Surrogate-model predictions

monoclinic HfO2, Br(O) diffusing via V(O) in charge state +1 by ML-r2SCAN => activation energy for migration 2.9 eV
HfZrO4 (Pc), one Li atom in an interstitial position and the O interstitial side by side, an ordered alloy by ML-estimated HSE06 => binding energy for all-neutral constituents 2.86 eV
4H-SiC (P63mc), first-neighbour pair formed by a single Co interstitial and an interstitial F atom by ML-HSE06 (remark: shallow levels aren't counted) => (+1/0) level measured from the valence band maximum 1.2 eV
silicon, nearest-neighbour configuration of one Sn atom in place of a host Si atom and Ag substituting for Si by surrogate HSE06 => binding energy (positive if they attract) (Fermi level at mid-gap) 0.29 eV
C (Fd-3m), substitutional S on the C sublattice paired with Sb replacing a C atom by surrogate HSE06 => reaction energy gain for S_C(-1) + Sb_C(+1) → S_C–Sb_C(0) 2.77 eV
BAs (F-43m), vanadium migration by the interstitial mechanism, zinc-blende, charge +2 by estimated r²SCAN => migration barrier 2.81 eV
alpha-quartz SiO2, Sn on Si's site next to Y on Si's site by ML-predicted HSE06 (remark: shallow levels aren't counted) => ε(0/-1) measured down from the conduction band edge 5.5 eV
Al2O3 (C2/m), W migration by the vacancy mechanism, θ-phase, on Al's site, paired with a vacancy of Al, charge 0 by estimated HSE06 => migration barrier 3.01 eV
monoclinic ZrO2, Ba_Zr substitution paired with a Mo_Zr substitution by estimated HSE06 (remark: shallow levels aren't counted) => transition level above valence band (+3/+2) 0.27 eV
germanium, Hf(Ge) diffusing via V(Ge) in the +2 charge state by ML-r2SCAN => hopping barrier for long-range diffusion 1.64 eV
cubic Y2O3 (Ia-3), one Zn atom in place of a host Y atom and substitutional N on the O site side by side by ML-HSE06 => fixed-charge binding energy (q = +5) 1.51 eV
2H-WS2 (P63/mmc), Fe-on-W substitution adjacent to Al occupying one W site by surrogate HSE06 (remark: shallow levels aren't counted) => E_C − ε(-2/-3) 0.41 eV
β-Ga2O3, O vacancy paired with interstitial Li by ML-predicted HSE06 (remark: shallow levels aren't counted) => thermodynamic +3/+1 level above the valence band 2.39 eV
sinoite (Si2N2O), C_N-Zr_Si complex by ML-predicted HSE06 => binding energy (attraction positive) for C_N(+1) + Zr_Si(0) + h⁺ → C_N–Zr_Si(+2) 0.04 eV